Machine-learning estimates, not calculations

[ML-estimated HSE06] zinc-blende GaAs (F-43m), Fe on Ga's site next to a vacancy of Ga: binding energy E_b (> 0 is attractive) for (Fe_Ga-V_Ga)²⁻ formed from Fe_Ga⁰ + V_Ga²⁻ = 0.18 eV
[ML-predicted HSE06] cubic diamond (C), (Si_C + Feᵢ) complex: binding energy E_b (> 0 is attractive) for (Si_C-Feᵢ)¹⁻ formed from Si_C⁰ + Feᵢ¹⁻ = 0.77 eV
[ML-predicted HSE06] HfO₂ (Pca2₁), (Ba_Hf + Y_Hf) complex: binding energy E_b (> 0 is attractive) for neutral defects = 0.47 eV
[ML-estimated HSE06] w-AlN, (Ti_Al + Hᵢ) complex: binding energy E_b (> 0 is attractive) for (Ti_Al-Hᵢ)²⁺ formed from Ti_Al¹⁺ + Hᵢ¹⁺ = -0.44 eV